Estimated by a model fitted to DFT

We ran surrogate r²SCAN+rVV10 on I4/mmm Pt2Si(100) on P21/c ZnAs2(010) (remark: this method failed a lab check: work of separation) and found that its work of separation is 0.98 J/m².
When Mo (110) in contact with Pb-terminated tetragonal perovskite-type PbTiO₃ (100) is calculated with surrogate r²SCAN+rVV10 (remark: this method failed a lab check: a work of adhesion's change between two substrates), the work of separation is 1.18 J/m².
When tetragonal HfH₂ (101) deposited on tetragonal MnPt (001) is calculated with surrogate r²SCAN+rVV10, the work of separation is 3.15 J/m².
When cubic VIr₃ (111) deposited on cubic LaMg₂ (111) is calculated with surrogate r²SCAN+rVV10, the work of separation is 3.46 J/m².
We ran surrogate r²SCAN+rVV10 on orthorhombic CaZrO₃ (001) deposited on cubic BaZrO₃ (110) and found that its work of separation is 3.05 J/m².
When R-3m Bi3Se4(0001) on P21/m ZrSe3(001) is calculated with surrogate r²SCAN+rVV10 (remark: this method failed a lab check: work of separation), the work of separation is 0.3 J/m².
When tetragonal Nb₅Te₄ (110) deposited on cubic Ta (110) is calculated with surrogate r²SCAN+rVV10, the work of separation is 2.31 J/m².
We ran surrogate r²SCAN+rVV10 on cubic ErMg (110) deposited on trigonal Co₂AlSi₂ (112̄0) and found that its work of separation is 3.07 J/m².
When cubic Th (110) deposited on orthorhombic NiGe (001) is calculated with surrogate r²SCAN+rVV10, the work of separation is 3.04 J/m².
We ran surrogate r²SCAN+rVV10 on Fm-3m PrH2(110) on F-43m ErNiSb(110) (remark: this method failed a lab check: work of separation) and found that its work of separation is 1.55 J/m².
We ran surrogate r²SCAN+rVV10 on P4/mbm Nb3B2(100) on P63mc BeO(11-20) (remark: this method failed a lab check: work of separation) and found that its work of separation is 1.56 J/m².
When tetragonal Ir₃Si (101) deposited on cubic YbIn (111) is calculated with surrogate r²SCAN+rVV10, the work of separation is 3.36 J/m².
We ran surrogate r²SCAN+rVV10 on tetragonal Y₂BiO₂ (101) deposited on cubic GaP (111)B (remark: this method failed a lab check: work of separation) and found that its work of separation is 1.63 J/m².
We ran surrogate r²SCAN+rVV10 on I4/mcm Ta2Si(101) on Fm-3m Co(111) and found that its work of separation is 4.12 J/m².
We ran surrogate r²SCAN+rVV10 on hexagonal Ru (0001) deposited on monoclinic Pt₃Si (111̄) and found that its work of separation is 4.66 J/m².
When P-3m1 Co2AlSi2(01-11) on I41/a CaWO4(001) is calculated with surrogate r²SCAN+rVV10 (remark: this method failed a lab check: work of separation), the work of separation is 0.94 J/m².
When orthorhombic YCuS₂ (100) deposited on orthorhombic AgCu₂PS₄ (010) is calculated with surrogate r²SCAN+rVV10, the work of separation is 0.65 J/m².
When Ti (0001) in contact with fluorite-type CoSi₂ (111) is calculated with surrogate r²SCAN+rVV10 (remark: this method has passed no lab check, and failed one on pairs that react), the work of separation is 4.59 J/m².
We ran surrogate r²SCAN+rVV10 on P63/m Si3N4(10-10) on F-43m AgI(110) and found that its work of separation is 0.67 J/m².
We ran surrogate r²SCAN+rVV10 on hexagonal Tc (0001) deposited on cubic TiC (100) and found that its work of separation is 3.77 J/m².
When cubic GaN (110) deposited on tetragonal AgAlTe₂ (101) is calculated with surrogate r²SCAN+rVV10, the work of separation is 0.86 J/m².
When hexagonal Y₅Ge₃ (0001) deposited on orthorhombic MgB₄ (100) is calculated with surrogate r²SCAN+rVV10 (remark: this method failed a lab check: work of separation), the work of separation is 2.23 J/m².
We ran surrogate r²SCAN+rVV10 on Pm-3m HoTl(111) on Fm-3m ZrB12(111) and found that its work of separation is 3.7 J/m².
When Bi (0001) in contact with rock salt-type SrO (110) is calculated with surrogate r²SCAN+rVV10 (remark: this method failed a lab check: a work of adhesion's change between two substrates), the work of separation is 0.62 J/m².
We ran surrogate r²SCAN+rVV10 on tetragonal CdAs₂ (110) deposited on tetragonal Ca₄As₂O (001) and found that its work of separation is 1.08 J/m².
We ran surrogate r²SCAN+rVV10 on cubic GaAs (100) deposited on tetragonal CaHCl (001) and found that its work of separation is 0.41 J/m².
When P4/mbm Hf3Ge2(110) on P6/mmm LaCu2(0001) is calculated with surrogate r²SCAN+rVV10, the work of separation is 3.53 J/m².
We ran surrogate r²SCAN+rVV10 on P63/mmc Re(10-11) on Fm-3m ScS(100) and found that its work of separation is 2.35 J/m².
When P63/mmc Mg(0001) on Fd-3m YNi2(100) is calculated with surrogate r²SCAN+rVV10, the work of separation is 2.21 J/m².
When cubic BaSe (100) deposited on cubic Li₂Te (110) is calculated with surrogate r²SCAN+rVV10, the work of separation is 0.39 J/m².
We ran surrogate r²SCAN+rVV10 on Os (0001) in contact with lithiophosphate-type Li₃PO₄ (110) (remark: this method failed a lab check: a work of adhesion's change between two substrates) and found that its work of separation is 0.79 J/m².
We ran surrogate r²SCAN+rVV10 on hexagonal Be (0001) deposited on tetragonal Ta₂Si (112) and found that its work of separation is 3.52 J/m².